Predictions of a model fitted to DFT for materials that may not exist (not simulated directly)

At the ML-DFT-r2SCAN level, Au3Cu4 in Cmcm shows a formation energy of 0.0 eV per atom.
At the ML-DFT-r2SCAN level, Cs2Hf2O5 in C2/m shows a predicted band gap of 4.5 eV.